Formula; Space group; Functional; Plasma frequency [eV]
cubic LuRh3B; No. 221; ML-DFT-r2SCAN; 3.6
RuAg2Zn8; C2/m; ML-DFT-r2SCAN; 4.8
Zr4Pt13Au3; C2/m; ML-DFT-r2SCAN; 3.0
orthorhombic Ti3NbN4; No. 65; ML-DFT-r2SCAN; 7.3
Hg2Au2Zn; C2/m; ML-DFT-r2SCAN; 7.3
monoclinic Ho4Sn3Hf2; No. 10; ML-DFT-r2SCAN; 2.1
cubic NiAgAu; No. 216; ML-DFT-r2SCAN; 5.5
tetragonal Zr2AuGa; No. 123; ML-DFT-r2SCAN; 5.0